Machine-learning estimates for real and hypothetical materials (not first-principles results).

Crystal	Theory	Remark	Electron barrier from the first layer into the second [eV]
NaSbO3/CaHfO3 on Ba0.5Pb0.5TiO3(001)	an ML model of a dielectric-dependent hybrid + spin-orbit coupling	this method failed a lab check	3.95
AgNbO₃/KNbO₃ heterostructure, strained to K₀.₅Ag₀.₅TaO₃ (001)	an ML model of a dielectric-dependent hybrid + spin-orbit coupling	this method failed a lab check	-0.01
KSbO₃/AgTa₀.₂₅Sb₀.₇₅O₃ heterostructure, strained to La₀.₅Bi₀.₅AlO₃ (001)	an ML model of a dielectric-dependent hybrid + spin-orbit coupling	this method failed a lab check	1.44
PbZr₀.₂₅Ti₀.₇₅O₃/K₀.₅Ag₀.₅NbO₃ heterostructure, strained to SrTiO₃ (001)	an ML model of a dielectric-dependent hybrid + spin-orbit coupling	this method failed a lab check	-0.43
PbTiO3/LaAl0.5Lu0.5O3 on PrScO3(001)	an ML model of a dielectric-dependent hybrid + spin-orbit coupling	this method failed a lab check	3.28
CaHfO₃/PbHfO₃ heterostructure, strained to La₀.₅Bi₀.₅ScO₃ (001)	an ML model of a dielectric-dependent hybrid + spin-orbit coupling	this method failed a lab check	-2.12
β-Ga2O3/β-Al1.5Ga0.5O3 on β-AlIn0.25Ga0.75O3(001)	an ML model of a dielectric-dependent hybrid + spin-orbit coupling	this method failed a lab check	1.31
SrZrO₃/Ca₀.₅Pb₀.₅ZrO₃ heterostructure, strained to KTaO₃ (001)	an ML model of a dielectric-dependent hybrid + spin-orbit coupling	this method failed a lab check	0.02
BaZr₀.₇₅Hf₀.₂₅O₃/Sr₀.₅Pb₀.₅HfO₃ heterostructure, strained to Sr₀.₅Pb₀.₅HfO₃ (001)	an ML model of a dielectric-dependent hybrid + spin-orbit coupling	this method failed a lab check	0.06
Na₀.₅Ag₀.₅TaO₃/AgTa₀.₅Sb₀.₅O₃ heterostructure, strained to AgTaO₃ (001)	an ML model of a dielectric-dependent hybrid + spin-orbit coupling	this method failed a lab check	0.14
LaGa₀.₇₅Sc₀.₂₅O₃/SrGeO₃ heterostructure, strained to AgNbO₃ (001)	an ML model of a dielectric-dependent hybrid + spin-orbit coupling	this method failed a lab check	-4.00
NaSbO₃/YGaO₃ heterostructure, strained to CaTi₀.₇₅Ge₀.₂₅O₃ (001)	an ML model of a dielectric-dependent hybrid + spin-orbit coupling	this method failed a lab check	3.07
SrSnO3/PbSn0.75Ti0.25O3 on AgTaO3(001)	an ML model of a dielectric-dependent hybrid + spin-orbit coupling	this method failed a lab check	0.14
Ba₀.₅Sr₀.₅TiO₃/CaSnO₃ heterostructure, strained to SrTiO₃ (001)	an ML model of a dielectric-dependent hybrid + spin-orbit coupling	this method failed a lab check	0.77
Sr0.5Pb0.5HfO3/Ba0.5Ca0.5Zr0.75Ge0.25O3 on SrTiO3(001)	an ML model of a dielectric-dependent hybrid + spin-orbit coupling	this method failed a lab check	0.62
CaSnO₃/NaSbO₃ heterostructure, strained to SrTiO₃ (001)	an ML model of a dielectric-dependent hybrid + spin-orbit coupling	this method failed a lab check	-1.99